Surrogate-model predictions

{"formula": "YGe(111)/AuSn(10-10) junction", "xc": "surrogate r²SCAN+rVV10", "work of separation [J/m²]": 1.58}
{"formula": "pentaniobium trisilicide (101)/NdZn(110) junction", "xc": "surrogate r²SCAN+rVV10", "work of separation [J/m²]": 2.86}
{"formula": "Pnma HfSi(001) on I4/mmm In(110)", "xc": "surrogate r²SCAN+rVV10", "work of separation [J/m²]": 1.75}
{"formula": "indium monosulfide (101)/magnesium germanium phosphide (100) junction", "xc": "surrogate r²SCAN+rVV10", "work of separation [J/m²]": 0.92}